# Surrogate-model predictions for materials that may not exist (not first-principles results)

ML-r2SCAN gives the Co/AlN(000-1) metal-semiconductor junction an interfacial energy of 3.29 J/m2.